Estimates, from a fitted model

# ML-estimated formation enthalpy [eV/atom]; ML-estimated highest phonon frequency [cm⁻¹]; ML-estimated melting point [K]; ML-estimated thermal conductivity [W/(m K)]
Tb0.05Fe0.95S1.33 is -0.65, 393, 1263, 2.9
Eu1.875Sr5.625N4Cl6 is -2.08, 507, 1394, 2.2
NaAlH2CS5 is -0.61, 2406, 591, 1.5
Rb2KBiCl6 is -1.75, 261, 852, 0.51
I4/mcm NaClF4 is -1.45, 672, 354, 1.1
VCo3Re6NO25 is -1.63, 1132, 1064, 2.3
K4CaN2 is -0.14, 412, 847, 1.9
Cu2SbH11Cl2O17 is -0.79, 3136, 523, 1.6
Im-3m TiMo is -0.13, 246, 2310, 38
Sn3Bi2Te6 is -0.30, 142, 856, 0.62
NaZr2CdF11 is -3.57, 636, 1000, 1.2
Na2Sm3I5O9 is -2.16, 666, 1265, 1.5
NiCl is -0.67, 316, 815, 13
MnI4 is -0.43, 194, 617, 0.9
NdPd4F8 is -2.07, 509, 1088, 3.5
Ca8GeO6 is -2.68, 468, 2075, 2.9